Surrogate-model predictions

{"formula": "monoclinic HfO2", "sg": "P21/c", "case": "(Si_O + V_Hf) complex", "xc": "ML-predicted HSE06 hybrid DFT", "remark": "shallow levels aren't counted", "transition level above valence band (-2/-4) [eV]": 4.28}
{"formula": "alpha-Al2O3", "case": "(Fe_Al + Y_Al) complex", "xc": "ML-predicted HSE06 hybrid DFT", "remark": "shallow levels aren't counted", "transition level above valence band (0/-1) [eV]": 4.2}
{"formula": "AlN", "case": "(Ca_Al + Mn_i) complex", "xc": "ML-estimated HSE06 hybrid DFT", "remark": "shallow levels aren't counted", "transition level above valence band (+3/+2) [eV]": 0.61}
{"formula": "3C-SiC", "case": "(Cl_C + V_C) complex", "xc": "ML-HSE06 hybrid DFT", "remark": "shallow levels aren't counted", "transition level above valence band (+1/0) [eV]": 2.21}